Learned estimates of DFT results for real and hypothetical materials (not calculations).

## Y4Au3U [Pmm2]
ML-r²SCAN results
lowest plasmon: 12.4 eV

## Pt2ZnGa [#225]
ML-r²SCAN results
lowest plasmon: 17.4 eV

## Ru2IrGa4 [#139]
ML-r²SCAN results
lowest plasmon: 18.7 eV

## La4Al8Zn7In2Mo2 [#10]
ML-r²SCAN results
lowest plasmon: 13.5 eV